ML-r2SCAN+rVV10 gives Rh(111)/Al-ended Ta<sub>2</sub>AlC(0001) (remark: this method failed a lab check) an ideal work of separation of 5.17 J m⁻².
ML-r2SCAN+rVV10 gives La<sub>2</sub>SiO<sub>5</sub>(100) [P2<sub>1</sub>/c] covered by Al(100) [Fm-3m] (remark: this method failed a lab check) an ideal work of separation of 0.92 J m⁻².
ML-r²SCAN predicts that the (100) surface of CaMg4In15 (P4/mmm) has a surface energy per unit area of 0.49 J m⁻².
ML-r2SCAN with hybrid band edges gives amorphous Ta0.7Sr0.3O2.05 on 4H-SiC (remark: a learned potential made the glass; this method failed a lab check) a band offset CBM(Ta<sub>0.7</sub>Sr<sub>0.3</sub>O<sub>2.05</sub>) − CBM(4H-SiC) of 0.33 eV.
ML-r²SCAN predicts that amorphous La52Ti37Si11 oxide (remark: a learned potential made the glass) has an estimated electronic gap counting tail states of 3.61 eV.
ML-r2SCAN+rVV10 gives orthorhombic NH<sub>4</sub>Ga(CO<sub>3</sub>)(OH)<sub>2</sub> (Pnma) a m<sub>e</sub>* of 0.55 m0.
ML-r2SCAN with HSE06 band edges gives a cadmium dopant on a silver site in monoclinic Rb<sub>2</sub>Ag<sub>4</sub>S<sub>3</sub> (C2/m) (remark: further charges may be stable) a (+1/0) charge transition level above the VBM of 0.87 eV.
ML-r2SCAN+rVV10 gives amorphous TiNbBiO<sub>x</sub> (Ti:Nb:Bi = 69:25:6) (remark: a learned potential made the glass) a density of 4.49 g cm⁻³.
ML-r²SCAN gives amorphous Cu36Bi32Ta32 oxide (remark: a learned potential made the glass) a DC dielectric constant of 22.5.
ML-r2SCAN+rVV10 with HSE06 band edges predicts that a fluorine dopant on a tellurium site in cubic Mg<sub>3</sub>ZnTe<sub>4</sub> (P-43m) (in the growth environment that most promotes this defect) (remark: further charges may be stable) has a ΔH<sub>f</sub> (E<sub>F</sub> = E<sub>VBM</sub> + E<sub>g</sub>/2) of 1.79 eV.
ML-r²SCAN gives HfSb in contact with a-Al<sub>2</sub>O<sub>3</sub> (remark: a learned potential made the glass) an unrelaxed W<sub>sep</sub> of 0.97 J m⁻².
ML-r²SCAN gives orthorhombic CsNa<sub>2</sub>NpO<sub>5</sub> (Immm) an estimated energy gap of 1.23 eV.
ML-r²SCAN gives tetragonal Zn<sub>4</sub>OSe<sub>3</sub> (I-42m) a high-frequency dielectric constant ε<sub>∞</sub> (r2SCAN) of 6.49.
ML-r2SCAN with HSE06's shift gives amorphous La62Co35Ti3 oxide (remark: a learned potential made the glass; this method failed a lab check) an estimated Tauc band gap of 4.11 eV.
ML-r2SCAN+U predicts that rhombohedral Rb<sub>4</sub>Pb<sub>6</sub>O<sub>5</sub> (R-3) has a bulk modulus B<sub>0</sub> of 19.4 GPa.
ML-HSE06 with spin–orbit coupling gives the In<sub>0.8125</sub>Al<sub>0.1875</sub>As<sub>0.0625</sub>P<sub>0.9375</sub>/In<sub>0.125</sub>Al<sub>0.875</sub>As<sub>0.25</sub>Sb<sub>0.75</sub> heterojunction, pseudomorphic on InP(110) (remark: this method failed a lab check) a band offset CBM(In<sub>0.125</sub>Al<sub>0.875</sub>As<sub>0.25</sub>Sb<sub>0.75</sub>) − CBM(In<sub>0.8125</sub>Al<sub>0.1875</sub>As<sub>0.0625</sub>P<sub>0.9375</sub>) of 0.32 eV.